# Surrogate-model predictions for possibly hypothetical materials

Zn2BeS3 in Fdd2 / ML-r²SCAN / maximum energy harvesting figure of merit: 0.02 GPa